Approximate values from a learned model for materials that may not exist:

formula & space group & system & method & remark & result \\
\hline
W₃O₅ & C2/m & - & ML-r²SCAN & - & static dielectric constant 18.8 \\
Sc₇O₃C₄(105) surface & Immm & - & ML-r²SCAN & - & surface energy 1.37 J/m² \\
Au(001) on NaF(110) (rock salt structure) & - & - & ML-r2SCAN+rVV10 & this method failed a lab check & work of separation 0.53 J/m² \\
CuPd(110)/ZnWO₄(010) stack & - & - & ML-r2SCAN+rVV10 & this method failed a lab check & work of separation 0.98 J/m² \\
Ba2IrZn & Amm2 & - & ML-r²SCAN & - & plasma frequency 2.95 eV \\
GaAsSb (Sb content 37.5%)/Zn₀.₁₂₅Mg₀.₈₇₅S₀.₀₆₂₅Se₀.₉₃₇₅ heterostructure, (001) orientation, at the in-plane lattice constant of InP & - & - & ML-HSE06+SOC & this method failed a lab check & hole barrier from the first layer into the second 2.10 eV \\
VMgBaN₃ & C2/c & neutral v_N defect, N-rich & ML-r²SCAN & - & formation energy 2.99 eV \\
Y3Mg2AsIr2Ge & Amm2 & - & ML-r²SCAN & - & predicted band gap 0.00 eV \\
Mo in Co at 650 K & - & - & ML-r²SCAN & - & free energy of segregation to grain boundaries -0.28 eV \\
TiIr on H-terminated diamond(001) & - & - & ML-r2SCAN with HSE06 band edges & this method failed a lab check & electron barrier 4.59 eV \\
FeCd₁₄Te₇Se₈ & C2 & - & ML-r2SCAN+rVV10 & without LO-TO splitting & highest zone-center phonon frequency 193 cm⁻¹ \\
Fe₁₇K₁₃O₃₂ & I4̄ & - & ML-r2SCAN+U & - & formation energy -1.76 eV per atom \\
rhombohedral RbNdO₂(101̄4) on a trigonal SiO₂(101̄0) substrate, fit 2 & - & - & ML-r2SCAN+rVV10 with HSE06 band edges & 4f levels left out & valence offset (film less substrate) 2.42 eV \\
W₃Y₂O₁₂ & Pbcn & Hᵢ defect & ML-DD-RSH-CAM & further charges may be stable & transition level above valence band (0/-1) 6.92 eV \\
orthorhombic LaScO₃(100) on a cubic BaSnO₃(100) substrate, fit 3 & - & - & ML-r2SCAN+rVV10 with HSE06 band edges & - & valence offset (film less substrate) 0.36 eV \\
TlBi2SbTe2I6 & C2 & - & ML-r2SCAN+rVV10 & - & predicted band gap 1.42 eV \\